Calculated results with some random noise added

With approximate HSE06, we obtain for Zr(i) in charge state +2 in La2O3 (space group P-3m1) (hexagonal, unpaired electrons: 2) a rate-limiting migration barrier (within the (0 0 1) plane) of 1.53 eV.